{"formula": "Hf5V4Ir intermetallic", "sg": "#123", "xc": "ML-r²SCAN", "E_f [eV atom⁻¹]": -0.24}
{"formula": "silica(100) [P41212] grown on hexagonal molybdenum ditelluride (0001)", "xc": "ML-r2SCAN+rVV10", "remark": "this method failed a lab check", "interfacial work of separation [J/m^2]": 0.52}
{"formula": "ordered Sn0.5Ge0.5S", "sg": "#14", "case": "(010)-oriented surface", "xc": "ML-r2SCAN+rVV10", "ionisation energy [eV]": 5.00}
{"formula": "pentavanadium trisilicide deposited on beryllium telluride (110)", "xc": "ML-r2SCAN with HSE06 band edges", "remark": "this method failed a lab check", "n-type Schottky barrier [eV]": 1.59}
{"formula": "Zr3Zn4Sn5 intermetallic", "sg": "#47", "xc": "ML-r²SCAN", "incompressibility [GPa]": 93}
{"formula": "Ca2GaTaO6", "sg": "P21/m", "xc": "ML-HSE06", "estimated electronic band gap [eV]": 5.25}
{"formula": "RbYTeSe", "sg": "#160", "xc": "ML-r²SCAN", "estimated electronic band gap [eV]": 1.77}
{"formula": "monolayer GaSe on Cr(100)", "xc": "ML-r2SCAN+rVV10 with HSE06 band edges", "remark": "this method failed a lab check", "n-type Schottky barrier [eV]": 1.64}
{"formula": "PtVSb6", "sg": "Pn-3", "xc": "ML-r²SCAN", "incompressibility [GPa]": 82}
{"formula": "C16H10O2S", "sg": "P-1", "xc": "ML-r2SCAN+rVV10", "hole effective mass mh* [m_0]": 6.8}
{"formula": "crystalline HfZrN2 on top of zirconia", "xc": "ML-r²SCAN", "remark": "a learned potential made the glass; this method failed a lab check", "effective work function [eV]": 3.63}
{"formula": "niobium monoboride deposited on β-Ga2O3(001)", "xc": "ML-r²SCAN", "γ_int [J/m^2]": 1.31}
{"formula": "Ca3Fe3TaSi2O14", "sg": "#150", "xc": "ML-r2SCAN+U", "electron effective mass [m_0]": 9.9}
{"formula": "Ti3Cu3Sn2W7O34", "sg": "#9", "xc": "ML-r²SCAN", "shear modulus [GPa]": 57}
{"formula": "Hf9C2N4", "sg": "P-3c1", "xc": "ML-GGA-PBEsol", "E_f [eV atom⁻¹]": -1.27}
{"formula": "ScNiGa2 deposited on O-terminated diamond(110)", "xc": "ML-r2SCAN with HSE06 band edges", "remark": "this method failed a lab check", "n-type Schottky barrier [eV]": 3.85}
{"formula": "Pd2Ga on AlGaAs2(110)", "xc": "ML-r²SCAN", "γ_int [J/m^2]": 0.84}
{"formula": "amorphous Fe65Nb17B18 alloy", "xc": "ML-r²SCAN", "remark": "a learned potential made the glass", "formation energy [eV atom⁻¹]": 0.03}
{"formula": "ZnTe0.5625S0.4375–Ge0.03125Si0.96875 heterointerface, pseudomorphic on Ge(110)", "xc": "ML-HSE06+SOC", "remark": "this method failed a lab check", "CBO (second layer − the first layer) [eV]": -0.64}
{"formula": "crystalline Ta3MoC4 on top of hafnium oxide", "xc": "ML-r²SCAN", "remark": "a learned potential made the glass", "W_sep (unrelaxed) [J/m^2]": 1.84}
{"formula": "Tm on AlP(001)", "xc": "ML-r²SCAN", "γ_int [J/m^2]": -1.81}
{"formula": "NH4LiPO3F", "sg": "#14", "xc": "ML-r2SCAN+rVV10", "electron effective mass [m_0]": 0.56}
{"formula": "Ba3P2 (barium phosphide)", "sg": "#164", "xc": "ML-r²SCAN", "E_f [eV atom⁻¹]": -1.20}
{"formula": "film of hexagonal beryllium(0001) on rhombohedral molybdenum disulfide (0001)", "xc": "ML-r2SCAN+rVV10 with HSE06 band edges", "remark": "this method failed a lab check", "n-type Schottky barrier [eV]": 0.85}